# A fitted model's guesses for known or invented materials (not first-principles results)

## TbAuCs<sub>2</sub>S<sub>4</sub> [Pbcm]
ML-r2SCAN+SOC results
valence spin splitting coefficient α: 0.0000 eV Å

## Cs2Sr(TeO3)2 [R-3m]
ML-r2SCAN+SOC results
valence spin splitting coefficient α: 0.0000 eV Å

## Ag(C<sub>5</sub>H<sub>5</sub>N)(SCN) [P2<sub>1</sub>2<sub>1</sub>2<sub>1</sub>]
ML-r2SCAN+SOC results
valence spin splitting coefficient α: 0.0952 eV Å

## C<sub>8</sub>H<sub>18</sub>N<sub>2</sub>F [P-1]
ML-r2SCAN+SOC results
valence spin splitting coefficient α: 0.0000 eV Å

## PaAlSiO<sub>6</sub> [P-31c]
ML-r2SCAN+SOC results
valence spin splitting coefficient α: 0.0000 eV Å

## PtCs<sub>2</sub>OSe [Imm2]
ML-r2SCAN+SOC results
valence spin splitting coefficient α: 0.0875 eV Å

## K<sub>7</sub>Gd<sub>2</sub>P<sub>7</sub>O<sub>24</sub> [P2/c]
ML-r2SCAN+SOC results
valence spin splitting coefficient α: 0.0000 eV Å

## Ir<sub>2</sub>ZnSe<sub>5</sub> [P2/m]
ML-r2SCAN+SOC results
valence spin splitting coefficient α: 0.0000 eV Å